# Output of a DFT surrogate for materials that may not exist (not calculations)

| crystal | space group | functional | hole effective mass [m_0] |
|---|---|---|---|
| GaH₂O₄S | Fdd2 | ML-r2SCAN | 7.4 |